Machine-learning estimates for materials that may not exist (not simulated directly)

crystal	functional	unrelaxed work of separation [J/m²]
Bi (0001)/1L BiOBr contact	ML-r2SCAN+rVV10	0.27
Os (10-10)/1L MoSi2N4 contact	ML-r2SCAN+rVV10	0.54